Machine-learning estimates, not calculations

At the ML-estimated hybrid DFT (HSE06) level, a pair made of a Cr interstitial and Ag substituting for Hf in monoclinic HfO2 (remark: shallow levels aren't counted) shows a transition level ε(3−/4−) measured from the VBM of 5.63 eV.